compound & symmetry & method & bulk modulus [GPa] \\
\hline
triclinic Be3ZnCr4O16 & No. 2 & ML-r2SCAN+U & 40.2 \\
PdPt15Se16 & Fmmm & ML-r2SCAN+rVV10 & 114 \\